Estimated by a model fitted to DFT

* monoclinic HfO2, nearest-neighbor pair of a Cu_i interstitial and a Ti_Hf substitution: ML-estimated HSE06 E_B (neutral) 2.06 eV
* rutile SnO2 in P42/mnm, Li_Sn-W_Sn pair: ML-predicted HSE06 defect-pair binding energy for Li_Sn(-2) + W_Sn(+2) → Li_Sn–W_Sn(0) 2.51 eV
* zinc-blende GaAs, nearest-neighbor pair of a Na interstitial and substitutional Zn on the Ga sublattice: estimated HSE06 binding energy of the neutral pair 1.75 eV
* silicon, hydrogen interstitial beside a chromium interstitial: ML-estimated HSE06 pair binding energy (Cr_i(+1) + H_i(-1) → Cr_i–H_i(0)) 1.61 eV
* HfZrO4 in Pc, Cd_Hf-La_Hf pair, an ordered alloy: ML-HSE06 binding energy at E_F = mid-gap -0.17 eV
* hafnon (HfSiO4), Re_Si-W_Hf pair: estimated HSE06 binding energy of the complex formed via Re_Si(-1) + W_Hf(0) → Re_Si–W_Hf(-1) 1.29 eV
* wurtzite GaN in P63mc, I substituting for N next to a N interstitial: surrogate HSE06 charge-conserving binding energy for I_N(+2) + N_i(-1) → I_N–N_i(+1) 1.28 eV
* 4H-SiC in P63mc, interstitial K atom next to O at an interstitial site: ML-estimated HSE06 binding energy of the neutral pair 0.73 eV
* β-Ga2O3, nearest-neighbor pair of P at an O site and Ge at a Ga site: ML-predicted HSE06 binding energy associated with Ge_Ga(+1) + P_O(+1) → Ge_Ga–P_O(+2) -0.27 eV
* monoclinic ZrO2, Be on Zr's site next to P on Zr's site: ML-HSE06 binding energy, neutral complex from neutral partners 3.87 eV
* anatase TiO2, Li on Ti's site next to interstitial O: surrogate HSE06 binding energy (positive if they attract) (Li_Ti(-1) + O_i(0) → Li_Ti–O_i(-1)) 1.23 eV
* bulk hexagonal BN, F at a N site paired with a Nb_B substitution: estimated HSE06 defect-pair binding energy for F_N(+1) + Nb_B(0) → F_N–Nb_B(+1) 2.6 eV